{"formula": "orthorhombic Au2NbV", "sg": "Amm2, orthorhombic", "xc": "ML-r²SCAN", "states at Fermi level with spin-orbit coupling [per eV per atom]": 0.59}
{"formula": "triclinic C2FIn3", "sg": "P1, triclinic", "xc": "ML-r²SCAN", "states at Fermi level with spin-orbit coupling [per eV per atom]": 0.15}